Surrogate-model predictions for materials that may not exist (not simulated directly)

According to ML-r²SCAN+rVV10 with HSE06 band edges, Li_Ca in calcium magnesium arsenide Ca2MgAs2 [Cmc2_1] (remark: further charges may be stable) has a transition level above valence band (0/-1) of 0.06 eV. At the ML-r²SCAN with HSE06 band edges level, Se_i in aluminum vanadium selenide Al3VSe4 [P-43m] (remark: further charges may be stable) shows a transition level above valence band (0/-1) of 1.14 eV. At the ML-r²SCAN with HSE06 band edges level, Si_C in B22C7 [P1] (remark: further charges may be stable) shows a transition level above valence band (0/-1) of 2.63 eV. According to ML-HSE06 hybrid DFT, C_O in Ge(SeO3)2 [P2_1/c] (remark: further charges may be stable) has a transition level above valence band (0/-1) of 3.89 eV. At the ML-r²SCAN with HSE06 band edges level, V_Na in NaPbB5O9 [P2_1/c] (remark: further charges may be stable) shows a transition level above valence band (0/-1) of 1.54 eV. According to ML-r²SCAN+rVV10 with HSE06 band edges, N_S in FeSeS [P2_13] (remark: further charges may be stable) has a transition level above valence band (0/-1) of 1.00 eV. According to ML-DD-RSH-CAM, K_S in diphosphorus trisulfide [P2_1/c] (remark: further charges may be stable) has a transition level above valence band (0/-1) of 2.36 eV. According to ML-r²SCAN with HSE06 band edges, V_Au in strontium silver gold oxide Sr4AgAuO6 [Cmcm] (remark: further charges may be stable) has a transition level above valence band (0/-1) of 1.04 eV.